# ML estimates for known or invented materials (not calculations)

compound & functional & interface energy [J m⁻²] \\
\hline
TaS2 on CdSe(10-10) & ML-DFT (r2SCAN) & 0.45 \\
HfNi₂Si₂ contact to ZnO(0001̄) & ML-DFT (r2SCAN) & -1.83 \\
ReO3 on InGaP2(001) & ML-DFT (r2SCAN) & -0.80 \\
Ag contact to AlN(101̄0) & ML-DFT (r2SCAN) & 2.34 \\
Cu₂As contact to GaN(0001̄) & ML-DFT (r2SCAN) & 1.25 \\
V4As3 on CdTe(001) & ML-DFT (r2SCAN) & 1.00 \\
HfC on ZnTe(110) & ML-DFT (r2SCAN) & 0.98 \\
RuO₂ contact to InP(100) & ML-DFT (r2SCAN) & -2.06 \\
Nb on diamond(111) & ML-DFT (r2SCAN) & 2.57 \\
Ti₂Ga₃ contact to ZnS(001) & ML-DFT (r2SCAN) & 0.43 \\
IrGe contact to GaAs(100) & ML-DFT (r2SCAN) & 1.04 \\
NbN contact to Ge(111) & ML-DFT (r2SCAN) & 0.72 \\
MoIr₃ contact to AlGaN₂(101̄0) & ML-DFT (r2SCAN) & 2.58 \\
Zr₅Si₃ contact to AlGaN₂(101̄0) & ML-DFT (r2SCAN) & 0.75 \\
RhSi contact to c-BN(001) & ML-DFT (r2SCAN) & 4.24 \\
Ir2Si on GaP(001) & ML-DFT (r2SCAN) & 0.80 \\